Predictions of a model fitted to DFT for possibly hypothetical materials:

ML-r2SCAN+rVV10 predicts that R-3m SrSn2As2(0001)/Fd-3m Ge(100), lattice match 3 has a shortest distance across of 2.73 Å.
ML-r2SCAN+rVV10 predicts that Fm-3m Ir2P(110) on R-3m Sr3P2O8(01-12) has a shortest distance across of 2.15 Å.
ML-r2SCAN+rVV10 gives Pm-3m BaZrO3(110)/I-42d CuGaSe2(110) a shortest distance across of 1.87 Å.
ML-r2SCAN+rVV10 gives Pm-3m SrTl(110)/R-3m PtCoO2(01-12) a shortest distance across of 2.36 Å.
ML-r2SCAN+rVV10 gives F-43m ZnS(100)/P63mc GaN(10-10) a shortest distance across of 1.96 Å.
ML-r2SCAN+rVV10 predicts that Cmcm CaAg(010)/Pnma SrCaSn(001) has a shortest distance across of 3.07 Å.
ML-r2SCAN+rVV10 gives Pnma PtGe(001) on Pnma YF3(010) a shortest distance across of 2.37 Å.
ML-r2SCAN+rVV10 gives P63/mmc Zr(10-11) on R-3 MgTiO3(0001) a shortest distance across of 2.18 Å.
ML-r2SCAN+rVV10 gives P-31m Ta2N(0001)/I41/amd NbBO4(110) a shortest distance across of 2.00 Å.
ML-r2SCAN+rVV10 gives Fd-3m ZnGa2O4(111)/P-3m1 BaMg2P2(0001) a shortest distance across of 2.01 Å.
ML-r2SCAN+rVV10 gives Pm-3m TiRu(111) on Pnma GeSe(100), fit 3 a shortest distance across of 2.41 Å.
ML-r2SCAN+rVV10 gives P4/nmm SnO(001) on P63/mmc TaS2(0001) a shortest distance across of 3.34 Å.
ML-r2SCAN+rVV10 gives P42/ncm AuI(001)/P4mm BaTiO3(110) a shortest distance across of 3.02 Å.
ML-r2SCAN+rVV10 predicts that F-43m ZnSe(110)/P21 Te2O5(001) has a shortest distance across of 1.97 Å.
ML-r2SCAN+rVV10 gives Pnma IrGe(001) on Pnma GdAlO3(001) a shortest distance across of 1.87 Å.
ML-r2SCAN+rVV10 predicts that P4/nmm ZrS(001) on R-3m B(01-12) has a shortest distance across of 2.01 Å.
ML-r2SCAN+rVV10 predicts that Fdd2 PtF4(010)/Pnma LaYO3(110) has a shortest distance across of 2.01 Å.
ML-r2SCAN+rVV10 gives Pnnm Pd2B(101)/C2/c ZrMo2O8(001) a shortest distance across of 1.84 Å.
ML-r2SCAN+rVV10 gives Cm InGa3N4(010) [wurtzite (11-20)]/P6422 TaSi2(0001) a shortest distance across of 1.85 Å.
ML-r2SCAN+rVV10 gives P212121 Ag2SiO3(001)/Ia-3 In2O3(100) a shortest distance across of 1.99 Å.
ML-r2SCAN+rVV10 gives Pmmn Cu3Al(001)/Pm-3m SrTl(110) a shortest distance across of 2.68 Å.
ML-r2SCAN+rVV10 predicts that P4/mmm MnGa(110)/Fm-3m Co(100) has a shortest distance across of 2.41 Å.
ML-r2SCAN+rVV10 gives Fm-3m MgO(100)/I-42d MgGeP2(001) a shortest distance across of 2.12 Å.
ML-r2SCAN+rVV10 predicts that Pm-3m YMg(111) on P42/mnm GeO2(110) has a shortest distance across of 2.05 Å.